Output of a DFT surrogate for materials that may not exist (not calculations)

compound & functional & interface energy per unit area [J/m²] \\
\hline
TiFe2Ga on ZnO(0001) & ML-DFT (r2SCAN) & -1.72 \\
Nb4N5 on diamond(001) & ML-DFT (r2SCAN) & 4.29 \\
HfGa3 on AlP(110) & ML-DFT (r2SCAN) & 1.10 \\
Zr3Ga2 on Si(111), with segregated Zr & ML-DFT (r2SCAN) & -0.18 \\